1. crystalline Nb3HfC4 on a-HfO2: ML-r2SCAN meta-GGA (remark: a learned potential made the glass; this method failed a lab check) effective work function 4.11 eV